These notes report only estimates from a machine-learned model of what the named methods would give, not calculations or measurements. Some random noise has been added.

The pair binding energy (energy of the isolated neutral defects minus that of the neutral pair) for the 1NN complex of one Cl atom in an interstitial position with a single Ni atom replacing Si in orthorhombic Si2N2O, according to estimated HSE06, is about 2.47 eV.
The estimated HSE06 prediction for the association energy (energy released on pairing, with all species neutral) of zinc-blende AlAs containing substitutional Ge on the Al site and O at a site normally held by As as nearest neighbours is 0.82 eV.
Note that the estimated HSE06 pair stabilization energy (energy saved by combining two neutral defects into a neutral complex) for the 1NN complex of one Li atom in an interstitial position with Ru occupying one Zn site in ZnSe is 1.6 eV.
In this work, the defect-pair binding energy (all species neutral, positive for attraction) for S substituting for Se adjacent to the Au_W substitutional defect in bulk 2H-WSe2 at the estimated HSE06 level is 0.4 eV.
For the defect-pair binding energy of a pair of adjacent defects in α-quartz SiO2 comprising the Na-on-Si substitution and substitutional As on the Si site (remark: all defects neutral), estimated HSE06 yields 6.60 eV.
The value we adopt for the estimated HSE06 neutral-pair binding energy of one C atom in place of a host O atom in the first coordination shell of a single Cr interstitial in monoclinic ZrO2 is about 4.9 eV.
Note on the 1NN complex of an adsorbed Ru atom with an added N atom on top of the layer in monolayer MoS2: pair binding energy (energy of the isolated neutral defects minus that of the neutral pair) with estimated HSE06 is 3.3 eV.
Turning to a single Ge vacancy adjacent to a single In atom replacing Ge in GeO2 (P3121) (remark: all defects neutral), the estimated HSE06 pair binding energy amounts to 3.7 eV.
